Estimates, from a fitted model

For each compound: ML-estimated C_12 [GPa]; ML-estimated formation enthalpy [eV/atom]; ML-estimated shear modulus [GPa]; ML-estimated incompressibility [GPa]
tetragonal Cs6Co2O5 (space group #136) 21, -1.39, 9.4, 29.9
ZrSi4Ge3 59, -0.19, 58, 97
Fe0.77Mn0.23 (space group Fm-3m) 110, 0.01, 81, 140
YV0.99Ru0.01O4 51, -3.18, 52, 136
Nb3Si2 110, -0.67, 119, 197
KInF4 (potassium tetrafluoroindate) 28, -2.90, 18.6, 40.5
GdNbSr2O6 100, -3.37, 67, 140
NaCaF3 29, -3.72, 31.9, 57
InClO 44, -1.70, 22.0, 37.2
AgCuF3 57, -1.57, 19.0, 65
CdHF 38, -1.15, 15.6, 39.9
Mo3Sb6.06Te0.94 75, -0.15, 63, 112
Mn6Ga4Si6HgO25 120, -2.55, 77, 168
V0.6Fe0.4 100, -0.14, 89, 205
BaAlAu 39, -0.63, 18.6, 52
Ba5Y8Fe4O21 80, -3.18, 61, 121
Ta3As7 65, -0.49, 101, 149
CoH2 (cobalt(II) hydride) 90, 0.03, 67, 145
LiAg3 66, -0.12, 24.7, 78
ErCoPd4Ge2 120, -0.68, 37.9, 144
cubic Ta0.43W0.57 (space group #229) 190, -0.11, 107, 260
ErFe2B2Nb 100, -0.46, 101, 174
Cd2Si 42, 0.02, 33.3, 63
LiBrO3 19, -0.74, 19.4, 30.4
Cr2Sn3H2O10 110, -1.90, 89, 171
HfFeO3 (space group R-3c) 150, -2.83, 72, 173
CeCs6Cl6Br3 8.0, -2.32, 7.2, 15.4
Cd2Ge 38, 0.01, 25.9, 59
Lu0.4La0.6 26, -0.07, 17.8, 34.7
Ta0.15W0.85 200, -0.08, 150, 291
Ti0.25Nb0.75B1.97 100, -0.84, 233, 272
Nb0.704Al0.8Co6.32W0.176 150, -0.15, 85, 200